# Neural-network predictions for possibly hypothetical materials

[ML-HSE06 + SOC] GaAs/In0.3125Al0.6875As heterostructure (substrate: GaAs0.0625Sb0.9375(001)) (remark: this method failed a lab check): conduction band offset ΔEc (positive if lower in GaAs) = 0.66 eV
[ML-HSE06 + SOC] In0.75Al0.1875Ga0.0625As/CdS0.8125Se0.1875 heterostructure (substrate: InP(001)) (remark: this method failed a lab check): conduction band offset ΔEc (positive if lower in In0.75Al0.1875Ga0.0625As) = -0.07 eV
[ML-HSE06 + SOC] In0.125Ga0.875P/AlAs heterostructure (substrate: In0.125Al0.875As(001)) (remark: this method failed a lab check): conduction band offset ΔEc (positive if lower in In0.125Ga0.875P) = 0.05 eV
[ML-HSE06 + SOC] In0.125Ga0.875As0.1875Sb0.8125/Al0.3125Ga0.6875P heterostructure (substrate: InP0.625Sb0.375(001)) (remark: this method failed a lab check): conduction band offset ΔEc (positive if lower in In0.125Ga0.875As0.1875Sb0.8125) = -0.25 eV
[ML-HSE06 + SOC] GaAs/Si0.90625Ge0.09375 on InP(001) (remark: this method failed a lab check): conduction band offset ΔEc (positive if lower in GaAs) = -0.38 eV
[ML-HSE06 + SOC] AlAs0.5625Sb0.4375/In0.9375Al0.0625As0.3125P0.6875 heterostructure (substrate: In0.5Ga0.5As(001)) (remark: this method failed a lab check): conduction band offset ΔEc (positive if lower in AlAs0.5625Sb0.4375) = -0.63 eV
[ML-HSE06 + SOC] Hg0.4375Cd0.1875Mg0.375Te/Hg0.125Zn0.375Cd0.5Te heterostructure (substrate: CdTe(110)) (remark: this method failed a lab check): conduction band offset ΔEc (positive if lower in Hg0.4375Cd0.1875Mg0.375Te) = 0.09 eV
[ML-HSE06 + SOC] Zn0.1875Cd0.8125Se/Al0.3125Ga0.6875Sb heterostructure (substrate: In0.25Ga0.75As(001)) (remark: this method failed a lab check): conduction band offset ΔEc (positive if lower in Zn0.1875Cd0.8125Se) = 0.85 eV
[ML-HSE06 + SOC] AlAs0.25P0.75/In0.125Al0.3125Ga0.5625P0.875Sb0.125 heterostructure (substrate: AlP(001)) (remark: this method failed a lab check): conduction band offset ΔEc (positive if lower in AlAs0.25P0.75) = 0.29 eV
[ML-HSE06 + SOC] Zn0.9375Cd0.0625S0.1875Se0.8125/In0.625Ga0.375P heterostructure (substrate: GaAs(001)) (remark: this method failed a lab check): conduction band offset ΔEc (positive if lower in Zn0.9375Cd0.0625S0.1875Se0.8125) = -0.07 eV
[ML-HSE06 + SOC] Al0.1875Ga0.8125N/In0.0625Al0.9375N heterostructure (substrate: In0.125Al0.875N(10−10)) (remark: this method failed a lab check): conduction band offset ΔEc (positive if lower in Al0.1875Ga0.8125N) = 0.64 eV
[ML-HSE06 + SOC] In0.5625Al0.0625Ga0.375As/In0.125Al0.5Ga0.375Sb heterostructure (substrate: InP(001)) (remark: this method failed a lab check): conduction band offset ΔEc (positive if lower in In0.5625Al0.0625Ga0.375As) = 0.86 eV
[ML-HSE06 + SOC] In0.375Ga0.625As/AlAs0.3125P0.4375Sb0.25 on Si0.625Ge0.375(001) (remark: this method failed a lab check): conduction band offset ΔEc (positive if lower in In0.375Ga0.625As) = 0.18 eV
[ML-HSE06 + SOC] Zn0.25Mg0.75S/ZnSe heterostructure (substrate: GaAs(001)) (remark: this method failed a lab check): conduction band offset ΔEc (positive if lower in Zn0.25Mg0.75S) = -0.41 eV
[ML-HSE06 + SOC] Mg0.125Zn0.875O/In0.1875Al0.8125N heterostructure (substrate: GaN(0001)) (remark: this method failed a lab check): conduction band offset ΔEc (positive if lower in Mg0.125Zn0.875O) = 0.52 eV
[ML-HSE06 + SOC] In0.5625Al0.4375As0.4375P0.5625/In0.5Al0.3125Ga0.1875As0.8125P0.1875 on Al0.125Ga0.875P(001) (remark: this method failed a lab check): conduction band offset ΔEc (positive if lower in In0.5625Al0.4375As0.4375P0.5625) = -0.02 eV
[ML-HSE06 + SOC] In0.875Ga0.125As/Al0.625Ga0.375As0.4375Sb0.5625 heterostructure (substrate: InP(001)) (remark: this method failed a lab check): conduction band offset ΔEc (positive if lower in In0.875Ga0.125As) = 1.21 eV
[ML-HSE06 + SOC] Si0.4375Ge0.5625/GaAs0.1875P0.8125 heterostructure (substrate: GaAs(001)) (remark: this method failed a lab check): conduction band offset ΔEc (positive if lower in Si0.4375Ge0.5625) = 0.23 eV
[ML-HSE06 + SOC] Hg0.125Zn0.375Cd0.5S0.4375Se0.5625/Al0.6875Ga0.3125As0.25Sb0.75 heterostructure (substrate: InP(001)) (remark: this method failed a lab check): conduction band offset ΔEc (positive if lower in Hg0.125Zn0.375Cd0.5S0.4375Se0.5625) = 0.99 eV
[ML-HSE06 + SOC] Al0.0625Ga0.9375As0.375P0.625/Al0.375Ga0.625P0.9375Sb0.0625 heterostructure (substrate: GaAs(001)) (remark: this method failed a lab check): conduction band offset ΔEc (positive if lower in Al0.0625Ga0.9375As0.375P0.625) = -0.23 eV
[ML-HSE06 + SOC] In0.125Ga0.875As0.4375P0.5625/Ge0.875Sn0.125 heterostructure (substrate: Si0.5Ge0.5(110)) (remark: this method failed a lab check): conduction band offset ΔEc (positive if lower in In0.125Ga0.875As0.4375P0.5625) = -0.50 eV
[ML-HSE06 + SOC] AlAs/In0.75Al0.25As heterostructure (substrate: InP(001)) (remark: this method failed a lab check): conduction band offset ΔEc (positive if lower in AlAs) = -0.44 eV
[ML-HSE06 + SOC] In0.6875Ga0.3125As0.25P0.75/AlAs0.8125Sb0.1875 on Ge(110) (remark: this method failed a lab check): conduction band offset ΔEc (positive if lower in In0.6875Ga0.3125As0.25P0.75) = 0.07 eV
[ML-HSE06 + SOC] Ge/In0.75Al0.25P heterostructure (substrate: Si(001)) (remark: this method failed a lab check): conduction band offset ΔEc (positive if lower in Ge) = -0.02 eV